crystal & symmetry & system & theory & work function φ [eV] \\
\hline
ThCo2B2 & Fddd & (111) surface & ML-DFT (PBEsol) & 3.3 \\
HfAuGe & Cmcm & (001) surface plane & ML-r2SCAN meta-GGA & 4.5 \\
SbIr$_{4}$B & P6/mmm & (11$\bar{2}$2) surface plane & ML-r2SCAN meta-GGA & 5.0 \\
Hf$_{2}$FeNi$_{3}$ & R$\bar{3}$m & (21$\bar{3}$1) surface plane & ML-r2SCAN meta-GGA & 3.9 \\
CaPrSb4 & F-43m & (100) surface & ML-r2SCAN meta-GGA & 4.1 \\
MgPtIn2 & Cmcm & (010) surface & ML-r2SCAN meta-GGA & 3.7 \\
Ta5Sb3As & Cm & (001) surface & ML-DFT (PBEsol) & 4.1 \\
ordered In$_{1.5}$Al$_{3.5}$Pd$_{2}$ & C2/m & (20$\bar{3}$) surface plane & ML-r2SCAN meta-GGA & 4.3 \\